{"formula": "C9H19AlO2", "sg": "Pmmn", "xc": "ML-r2SCAN+rVV10 shifted to the HSE06 gap", "Δn (long-wavelength limit)": 0.06}
{"formula": "barium palladium antimonide (BaPd2Sb2)", "sg": "P2_1/m", "case": "point defect V(Sb) (q = 0)", "xc": "ML-r2SCAN", "total magnetic moment change ΔM upon vacancy formation [Bohr magnetons]": 0.00}